Approximate values from a learned model:

We ran ML-r2SCANh on Sr2Ac3MgO6 in Ibca and found that its estimated band gap is 0.00 eV.